# Predictions of a model fitted to DFT for possibly hypothetical materials (not first-principles results)

- I-43d Bi4Ge3O12(110) on P2/c GdTaO4(010): ML-r2SCAN+rVV10 with HSE06 band edges (remark: 4f levels left out) hole barrier from Bi₄Ge₃O₁₂ into GdTaO₄ 0.63 eV
- melt-quenched amorphous Sr₃₆Zr₄₃Te₂₁: ML-DFT (r2SCAN) (remark: a learned potential made the glass) ε_s 16.2
- amorphous Y91W9 oxide: ML-r2SCAN+rVV10 (remark: a learned potential made the glass) material density 5.43 g cm⁻³
- melt-quenched amorphous Ga₂₃Ta₃Te₇₄: ML-r2SCAN with HSE06's shift (remark: a learned potential made the glass; this method failed a lab check) predicted Tauc gap 0.73 eV